Crystal & Method & Remark & Formation energy per atom (E_form) [eV per atom] \\
\hline
amorphous SiO2-P2O5-Na2O-BaO (19.9 mol% P2O5, 17.1 mol% Na2O and 8.2 mol% BaO, balance SiO2) & ML-r2SCAN+rVV10 & a learned potential made the glass & -2.71 \\
amorphous Fe47Al32Hf21 & ML-r²SCAN & a learned potential made the glass & -0.10 \\
amorphous Si0.67Ti0.23Sn0.1O1.06N0.62 & ML-r2SCAN+rVV10 & a learned potential made the glass & -2.17 \\
amorphous Y0.56Hf0.44O0.84N0.59 & ML-r2SCAN+rVV10 & a learned potential made the glass & -2.91 \\
amorphous Te59Bi41 oxide & ML-r2SCAN+rVV10 & a learned potential made the glass & -1.21 \\
amorphous Co68B29Mo3 & ML-r²SCAN & a learned potential made the glass & 0.00 \\
amorphous C74Ta26 at 2.901 g/cm³ & ML-r2SCAN+rVV10 & a learned potential made the glass & 0.34 \\
amorphous Zr0.84Y0.16O1.33N0.4 & ML-r2SCAN+rVV10 & a learned potential made the glass & -3.20 \\